These calculated values have been blurred a little, so none is exact

[approximate HSE06 hybrid DFT] m-HfO2, complex formed by Mg on the Hf site and the H interstitial (Mg_Hf–H_i): E_b for neutral pair from neutral constituents (energy released on pairing) = 4.83 eV
[approximate HSE06 hybrid DFT] w-AlN, complex formed by Hf on the Al site and a missing N atom (HfAl–VN) (remark: Hf_Al–v_N(+4) may not be converged; at or just beyond a band edge in HSE06): trap depth E_c − E_t (3+/4+) = 5.23 eV